These calculated values have been blurred a little, so none is exact.

In the approximate DFT (r2SCAN) description of diffusion of the Ru_Cu-V_Cu complex in Cu (copper), the activation energy of diffusion is about 2.87 eV.
The approximate DFT (r2SCAN) result for the activation energy of diffusion of diffusion of the Re_Co-V_Co complex in hcp cobalt (P6₃/mmc, #194) is 2.80 eV.
Approximate DFT (r2SCAN) predicts the activation energy of diffusion for vanadium migration by the vacancy mechanism in Ag (Fm-3m, fcc, on Ag's site, paired with a vacancy of Ag) to be about 2.18 eV.
In the approximate DFT (r2SCAN) description of diffusion of the Co_Ta-V_Ta complex in bcc tantalum (Im3̄m, #229), the activation energy of diffusion is about 3.99 eV.
In the case of Si migration by the vacancy mechanism in Al (Fm-3m, fcc, on Al's site, paired with a vacancy of Al), the activation energy of diffusion from approximate DFT (r2SCAN) is 1.3 eV.
For diffusion of the Re_Ni-V_Ni complex in Ni (nickel), the activation energy of diffusion expected from approximate DFT (r2SCAN) is 3.48 eV.
Result for diffusion of the Ni_Pt-V_Pt complex in Pt (platinum), approximate DFT (r2SCAN) level, activation energy of diffusion: about 1.82 eV.
The approximate DFT (r2SCAN) result for the activation energy of diffusion of vacancy-mediated vanadium diffusion on the Au sublattice in Au (gold) is 1.24 eV.
We report the approximate DFT (r2SCAN) activation energy of diffusion for Mn migration by the vacancy mechanism in Nb (Im-3m, bcc, on Nb's site, paired with a vacancy of Nb) as 3.46 eV.
The approximate DFT (r2SCAN) data give the activation energy of diffusion for Ge migration by the vacancy mechanism in Cu (Fm-3m, fcc, on Cu's site, paired with a vacancy of Cu) as 2.2 eV.
This section concerns diffusion of the Mn_Ru-V_Ru complex in Ru (ruthenium), whose activation energy of diffusion in approximate DFT (r2SCAN) is 4.51 eV.
For diffusion of the Si_Al-V_Al complex in Al (aluminum), the approximate DFT (r2SCAN) activation energy of diffusion is 1.33 eV.
In the approximate DFT (r2SCAN) description of diffusion of the Mn_Ag-V_Ag complex in Ag (silver), the activation energy of diffusion is 1.6 eV.
The entry for diffusion of the Cr_Ti-V_Ti complex in hcp titanium (P6₃/mmc, #194) records the approximate DFT (r2SCAN) activation energy of diffusion as 2.95 eV.
